Output of a DFT surrogate.

formula; symmetry; system; theory; migration barrier [eV]
Sc3S2; #167; interstitial sulfur diffusion, path: the easiest; ML-r2SCAN on a learned potential's paths; 1.68
NaHgF3; #221; interstitial fluorine diffusion, ion charge: -1, path: the easiest; ML-HSE06 on a learned potential's paths; 0.16
CoRh; #51; cobalt vacancy diffusion, path: the easiest; ML-r2SCAN on a learned potential's paths; 1.09
K2AgO(NO3); #29; silver vacancy diffusion, ion charge: 3, path: the easiest; ML-HSE06 on a learned potential's paths; 0.64
ordered Hg0.5Zn0.5As2; #5; zinc vacancy diffusion, ion charge: 2, path: the easiest; ML-HSE06 on a learned potential's paths; 1.38
CaSb2O6 (calcium metaantimonate); #162; oxygen vacancy diffusion, ion charge: 2, path: the easiest; ML-r2SCAN on a learned potential's paths; 1.24
KHg2AlTe4; #20; interstitial potassium diffusion, ion charge: 3, path: the easiest; ML-r2SCAN+rVV10 on a learned potential's paths; 0.26
GaCo; #221; interstitial gallium diffusion, path: the easiest; ML-r2SCAN on a learned potential's paths; 0.41
ZnF2 (zinc fluoride); #136; interstitial zinc diffusion, ion charge: 2, path: the easiest; ML-r2SCAN on a learned potential's paths; 0.42
InTaO4; P2/c; In migration by the vacancy mechanism, charge: 3, path: the easiest; ML-r2SCAN on a learned potential's paths; 2.39
NiTi3; #123; titanium vacancy diffusion, path: the easiest; ML-r2SCAN on a learned potential's paths; 0.45
La4Ti3O12; #2; lanthanum vacancy diffusion, ion charge: 2, path: the easiest; ML-HSE06 on a learned potential's paths; 2.10
Ni2SiS4; #1; interstitial nickel diffusion, ion charge: 3, path: the easiest; ML-r2SCAN+rVV10 on a learned potential's paths; 0.65
Mo3Mg8; C2/m; Mg migration by the vacancy mechanism, path: the easiest; ML-r2SCAN on a learned potential's paths; 0.39
Sc5Ge3; #193; scandium vacancy diffusion, path: the easiest; ML-r2SCAN on a learned potential's paths; 1.33
CdMg4Se5; I-4m2; Mg migration by the vacancy mechanism, charge: 2, path: the easiest; ML-HSE06 on a learned potential's paths; 0.87
CaAuAlO4; P212121; Ca migration by the vacancy mechanism, charge: 3, path: the easiest; ML-r2SCAN on a learned potential's paths; 1.63
LiNH2 (lithium amide); #82; nitrogen vacancy diffusion, ion charge: -3, path: the easiest; ML-HSE06 on a learned potential's paths; 0.96
C16H16NOP; #4; interstitial carbon diffusion, ion charge: 2, path: the easiest; ML-HSE06 on a learned potential's paths; 0.74
CrZrN2; #123; nitrogen vacancy diffusion, path: the easiest; ML-r2SCAN on a learned potential's paths; 2.11
Hf7VBr8; Fm-3m; Br migration by the vacancy mechanism, path: the easiest; ML-r2SCAN on a learned potential's paths; 1.30
Ba2V3O9; #4; barium vacancy diffusion, ion charge: 2, path: the easiest; ML-r2SCAN+U on a learned potential's paths; 1.25
Sr4AgSn; #15; interstitial strontium diffusion, path: the easiest; ML-r2SCAN on a learned potential's paths; 0.15
SiMoO4; #187; interstitial oxygen diffusion, path: the easiest; ML-HSE06 on a learned potential's paths; 0.94
B2Nb5C9; #123; carbon vacancy diffusion, path: the easiest; ML-r2SCAN on a learned potential's paths; 1.71
ordered CaZr0.75Ti0.25O3; #146; oxygen vacancy diffusion, ion charge: -2, path: the easiest; ML-HSE06 on a learned potential's paths; 0.76
MgIrO3; #63; oxygen vacancy diffusion, path: the easiest; ML-r2SCAN on a learned potential's paths; 1.73
V3C2; #70; interstitial carbon diffusion, path: the easiest; ML-r2SCAN on a learned potential's paths; 1.57
Pt4C5; Pbam; Pt migration by the vacancy mechanism, path: the easiest; ML-r2SCAN on a learned potential's paths; 1.90
ZnAuO2; #2; oxygen vacancy diffusion, ion charge: 3, path: the easiest; ML-r2SCAN on a learned potential's paths; 1.31
MgMn2P2; #164; interstitial phosphorus diffusion, path: the easiest; ML-r2SCAN+rVV10 on a learned potential's paths; 0.87
Hf4GeSi3; P21/m; Si migration by the vacancy mechanism, path: the easiest; ML-r2SCAN on a learned potential's paths; 1.17